In3Ir7 (P21/m), (010) surface plane; ML-r²SCAN; work function φ: 4.63 eV
SbN2Te2 (C2/m), (20-3) surface; ML-r²SCAN+rVV10; work function φ: 4.73 eV
BaNiSr4 (C2/c), (110) surface plane; ML-r²SCAN; work function φ: 2.42 eV
CaGe2S2 (P-3m1), (0001) surface; ML-r²SCAN+rVV10; work function φ: 5.40 eV